Output of a DFT surrogate for real and hypothetical materials (not calculations).

gallium(010)–boron nitride (0001) (layered boron nitride structure) interface
functional: ML-r2SCAN+rVV10 with HSE06 band edges
electron Schottky barrier: 3.46 eV

rhombohedral Bi$_{2}$FeGaO$_{6}$ in R3, No. 146
functional: ML-HSE06 hybrid DFT
electronic dielectric constant: 5.73

amorphous silicon scandium oxide (Sc/(Si+Sc) = 0.04)
functional: ML-r2SCAN meta-GGA
remark: a learned potential made the glass
predicted band gap (tail states included): 5.15 eV

monoclinic TbPO$_{4}$ (100) in P2$_{1}$/c, No. 14, from the bulk band edges
functional: ML-r2SCAN meta-GGA
remark: 4f levels left out
VBM depth below vacuum: 7.23 eV